ML estimates for known or invented materials

monolayer HfSe2 on Ti(0001)
functional: ML-r2SCAN+rVV10 with HSE06 band edges
remark: this method failed a lab check
electron barrier: 0.3 eV